Calculated results with some random noise added

α-Al2O3 [R-3c], F on O's site next to interstitial H / approximate HSE06 hybrid DFT / binding energy (positive = bound) for $\mathrm{F_{O}}^{-}$ + $\mathrm{H_{i}}^{-}$ -> ($\mathrm{F_{O}}$–$\mathrm{H_{i}}$)$^{2-}$: 0.14 eV
beta-Ga2O3 [C2/m], C on O's site next to Ti on Ga's site / approximate HSE06 hybrid DFT / binding energy (positive = bound) for $\mathrm{C_{O}}^{-}$ + $\mathrm{Ti_{Ga}}^{0}$ -> ($\mathrm{C_{O}}$–$\mathrm{Ti_{Ga}}$)$^{-}$: 0.98 eV
diamond cubic Si [Fd-3m], Ge on Si's site next to Sb on Si's site / approximate HSE06 hybrid DFT / binding energy (positive = bound) for neutral defects: -0.27 eV
baddeleyite (zirconium dioxide), F-Cl pair ($\mathrm{F_{i}}$–$\mathrm{Cl_{O}}$) / approximate HSE06 hybrid DFT (remark: F_i can rearrange into a lower defect) / binding energy (positive = bound) for $\mathrm{Cl_{O}}^{+}$ + $\mathrm{F_{i}}^{-}$ -> ($\mathrm{Cl_{O}}$–$\mathrm{F_{i}}$)$^{0}$: 0.74 eV
diamond-cubic germanium [#227], Li-B pair ($\mathrm{Li_{i}}$–$\mathrm{B_{Ge}}$) / approximate HSE06 hybrid DFT / binding energy (positive = bound) for $\mathrm{B_{Ge}}^{-}$ + $\mathrm{Li_{i}}^{+}$ -> ($\mathrm{B_{Ge}}$–$\mathrm{Li_{i}}$)$^{0}$: -0.09 eV
IGZO (InGaZnO$_4$) [#10], F-Li pair ($\mathrm{F_{i}}$–$\mathrm{Li_{Zn}}$), alloy in an ordered configuration / approximate HSE06 hybrid DFT (remark: Li_Zn–F_i can rearrange into a lower defect; F_i can rearrange into a lower defect) / binding energy (positive = bound) for Fermi energy at mid-gap: -0.29 eV
zinc blende boron nitride, H-C pair ($\mathrm{H_{i}}$–$\mathrm{C_{B}}$) / approximate HSE06 hybrid DFT / binding energy (positive = bound) for $\mathrm{C_{B}}^{+}$ + $\mathrm{H_{i}}^{-}$ -> ($\mathrm{C_{B}}$–$\mathrm{H_{i}}$)$^{0}$: 3.19 eV
4H-silicon carbide, S-Mg pair ($\mathrm{S_{C}}$–$\mathrm{Mg_{Si}}$) / approximate HSE06 hybrid DFT / binding energy (positive = bound) for $\mathrm{Mg_{Si}}^{2-}$ + $\mathrm{S_{C}}^{2+}$ -> ($\mathrm{Mg_{Si}}$–$\mathrm{S_{C}}$)$^{0}$: 2.65 eV
baddeleyite-type hafnia, Sn-Lu pair ($\mathrm{Sn_{Hf}}$–$\mathrm{Lu_{Hf}}$) / approximate HSE06 hybrid DFT / binding energy (positive = bound) for Fermi energy at the conduction band edge: 0.1 eV
2H-aluminum nitride, Zn-Be pair ($\mathrm{Zn_{Al}}$–$\mathrm{Be_{Al}}$) / approximate HSE06 hybrid DFT / binding energy (positive = bound) for $\mathrm{Be_{Al}}^{0}$ + $\mathrm{Zn_{Al}}^{-}$ -> ($\mathrm{Be_{Al}}$–$\mathrm{Zn_{Al}}$)$^{-}$: 0.28 eV
wurtzite GaN [P63mc], C on Ga's site next to Mn on Ga's site / approximate HSE06 hybrid DFT / binding energy (positive = bound) for Fermi energy at the conduction band edge: 1.09 eV
beta-silicon nitride, silicon–nitrogen divacancy ($\mathrm{v_{Si}}$–$\mathrm{v_{N}}$) / approximate HSE06 hybrid DFT (remark: v_Si can rearrange into a lower defect) / binding energy (positive = bound) for $\mathrm{v_{N}}^{+}$ + $\mathrm{v_{Si}}^{0}$ -> ($\mathrm{v_{N}}$–$\mathrm{v_{Si}}$)$^{+}$: 3.46 eV